Machine-learning estimates, not calculations

{"formula": "alpha-quartz SiO2", "sg": "P3221", "case": "Sr at a Si site beside a F_O substitution", "xc": "surrogate HSE06", "binding energy for all-neutral constituents [eV]": 6.49}
{"formula": "molybdenite (MoS2)", "sg": "P63/mmc", "case": "1NN complex of the Ag-on-Mo substitution with the S vacancy", "xc": "ML-estimated HSE06", "remark": "shallow levels aren't counted", "position of the 0/-1 level above the VBM [eV]": 0.4}
{"formula": "CuAu-I ordered InGaAs2", "case": "potassium on the indium site paired with zinc replacing a gallium atom, an ordered alloy", "xc": "ML-estimated HSE06", "binding energy (positive if they attract) (between neutral defects) [eV]": 0.29}
{"formula": "monoclinic HfO2", "case": "one Mn atom in place of a host Hf atom and an extra F atom between lattice sites side by side", "xc": "ML-estimated HSE06", "binding energy of the neutral pair [eV]": 0.79}
{"formula": "Ge", "sg": "Fd-3m", "case": "Ta migration by the interstitial mechanism, diamond-cubic, charge +2", "xc": "ML-predicted r2SCAN", "migration barrier [eV]": 1.64}
{"formula": "cubic BAs", "sg": "F-43m", "case": "In_B substitutional defect as a nearest neighbour of Sn occupying one B site", "xc": "surrogate HSE06", "stabilization energy of the pair in In_B(0) + Sn_B(+1) → In_B–Sn_B(+1) [eV]": -0.36}
{"formula": "ZrO2", "case": "Al substituting Zr and migrating via a Zr vacancy in charge state -5, monoclinic", "xc": "ML-estimated HSE06", "migration barrier [eV]": 2.62}
{"formula": "zinc-blende InP", "case": "interstitial Ti atom carrying total charge 0", "xc": "ML-estimated r2SCAN", "diffusion barrier [eV]": 1.12}
{"formula": "Hf0.5Zr0.5O2 in hafnia's polar orthorhombic form, with Hf and Zr in alternate (001) planes", "case": "Fe_Zr substitutional defect and the P-on-Hf substitution on neighbouring sites", "xc": "ML-predicted HSE06", "association energy for Fe_Zr(-3) + P_Hf(-3) → Fe_Zr–P_Hf(-6) [eV]": -0.66}
{"formula": "3C-SiC", "case": "Li_i defect and a single Na interstitial side by side", "xc": "surrogate HSE06", "binding energy (positive if they attract) (Fermi level at the valence band's top) [eV]": -0.28}
{"formula": "wurtzite GaN", "sg": "P63mc", "case": "Cu_i interstitial beside F on the N site", "xc": "ML-HSE06", "defect-pair binding energy for F_N(+2) + Cu_i(+1) → F_N–Cu_i(+3) [eV]": -0.84}
{"formula": "HfSiO4", "sg": "I41/amd", "case": "N interstitial adjacent to a single K atom replacing Hf", "xc": "ML-predicted HSE06", "Fermi-level-dependent binding energy at the conduction band's bottom [eV]": -1.77}
{"formula": "cuprite Cu2O", "case": "S_i with charge -2", "xc": "ML-estimated r2SCAN", "energy barrier for diffusion (excluding formation) [eV]": 0.4}
{"formula": "β-Si3N4", "case": "S substituting for N and the Sn_Si substitutional defect on neighbouring sites", "xc": "ML-HSE06", "binding energy associated with S_N(+1) + Sn_Si(0) → S_N–Sn_Si(+1) [eV]": 0.06}
{"formula": "rutile (TiO2)", "case": "first-neighbour pair formed by the As_Ti substitutional defect and substitutional Ga on the Ti site", "xc": "estimated HSE06", "binding energy of the complex formed via As_Ti(-1) + Ga_Ti(-1) → As_Ti–Ga_Ti(-2) [eV]": 0.04}
{"formula": "wurtzite BeO", "sg": "P63mc", "case": "nearest-neighbor pair of a Zn_Be substitution and zinc at a beryllium site", "xc": "surrogate HSE06", "binding energy (attraction positive) for Zn_Be(0) + Zn_Be(+1) → Zn_Be–Zn_Be(+1) [eV]": 0.19}
{"formula": "ZnS", "sg": "F-43m", "case": "vacancy-mediated lithium diffusion, zinc-blende, on Zn's site, paired with a vacancy of Zn, charge -3", "xc": "ML-estimated r2SCAN", "migration barrier [eV]": 1.14}
{"formula": "θ-Al2O3", "sg": "C2/m", "case": "Nb on Al's site next to interstitial Cu", "xc": "ML-HSE06", "binding energy (attraction positive) for Nb_Al(+2) + Cu_i(+2) → Nb_Al–Cu_i(+4) [eV]": -1.48}
{"formula": "alpha-CaF2", "case": "single Na atom replacing Ca with an extra Cl atom between lattice sites as its nearest neighbour", "xc": "surrogate HSE06", "binding energy with pair and constituents neutral [eV]": 2.25}
{"formula": "litharge-type SnO", "case": "nearest-neighbor pair of Hf replacing a Sn atom and Al at a Sn site", "xc": "ML-estimated HSE06", "pair binding energy at total charge 0 [eV]": 0.04}
{"formula": "ZnO", "case": "-1 state of In substituting Zn and migrating via a Zn vacancy, wurtzite", "xc": "surrogate r2SCAN", "hopping barrier for long-range diffusion [eV]": 1.18}
{"formula": "diamond cubic Si", "sg": "Fd-3m", "case": "Re on the Si site beside Re at a Si site", "xc": "estimated HSE06", "association energy for Re_Si(0) + Re_Si(0) → Re_Si–Re_Si(0) [eV]": 1.36}
{"formula": "Si2N2O", "sg": "Cmc21", "case": "Sc interstitial carrying total charge +3, orthorhombic", "xc": "surrogate r2SCAN", "rate-limiting migration barrier [eV]": 1.01}
{"formula": "ZnTe", "sg": "F-43m", "case": "Cr migration by the interstitial mechanism, zinc-blende, charge +1", "xc": "ML-HSE06", "migration barrier [eV]": 0.59}